crystal, functional, remark, modulus of elasticity [GPa]
amorphous Se14In86, ML-r2SCAN+rVV10, a learned potential made the glass, 38.7